The numbers that follow are not calculations or measurements: all are machine-learned estimates of what the specified method would give. Some random noise has been added.

Next is the Ag (111)/Pd2Si (11-21) interface after the addition of a sheet density of 6.6e14 silicon atoms per cm² (remark: not checked against measurements), where surrogate r²SCAN puts the relaxed work of separation at 1.2 J/m^2.
Question: For the W (110)/MgO (110) stack with hydrogen at a dose of 7.4e14 cm^-2 between the layers (remark: this method failed a lab check: a work of adhesion's change between two substrates), what is the film-substrate work of separation (including relaxation, with the impurity remaining on the surface where it is more stable) in surrogate r²SCAN+rVV10? Answer: 1.47 J/m^2.
Checked the surrogate r²SCAN+rVV10 relaxed separation work (lower of the values for leaving the impurity on the film or on the substrate) for In (101) deposited over a sheet density of 5.4e14 nitrogen atoms per cm² on LiF (001) (remark: this method failed a lab check: a work of adhesion's change between two substrates) and got 0.46 J/m^2.
Note that the surrogate r²SCAN work of adhesion (energy per area to part the interface into relaxed surfaces, leaving the impurity where the energy is lower) for Zn (0001) bonded to LaScO3 (100) with boron at 0.41 monolayer coverage in between (remark: not checked against measurements) is 1.0 J/m^2.
The entry for Cd (0001)/CoSi (110) with zirconium at an areal density of 3.7 nm^-2 between film and substrate (remark: not checked against measurements) records the surrogate r²SCAN relaxed adhesion energy (work per area to split the interface, minimized over which surface keeps the impurity) as 1.5 J/m^2.
Note on Tl (0001)/MoSi2 (101) with chlorine at a coverage of 1.44 ML between film and substrate (remark: this method has passed no lab check, and failed one on pairs that react): relaxed work of separation with surrogate r²SCAN+rVV10 is about 0.87 J/m^2.
The surrogate r²SCAN+rVV10 impurity-modified work of separation for the Sb (0001)/TaSi2 (10-11) interface with 5.4 silicon atoms per square nanometre (remark: this method has passed no lab check, and failed one on pairs that react) is 0.7 J/m^2.
Modelling the Rh (111)/KTaO3 (110) interface after the addition of 5.9 atoms/nm² of fluorine (remark: not checked against measurements) with surrogate r²SCAN, one finds that the relaxed work of separation is 1.6 J/m^2.
The surrogate r²SCAN+rVV10 functional places the work of separation after relaxation for Co (0001) bonded to tetragonal zirconia-type HfO2 (001) with fluorine at 1/4 monolayer coverage in between (remark: this method failed a lab check: a work of adhesion's change between two substrates) at about 1.42 J/m^2.
The predicted relaxed film-substrate work of separation for YF3 (010) covered first with 1.2e15 zirconium atoms per square centimetre and then with NiAl (110) (remark: this method failed a lab check: a work of adhesion's change between two substrates), using surrogate r²SCAN+rVV10, is 0.9 J/m^2.
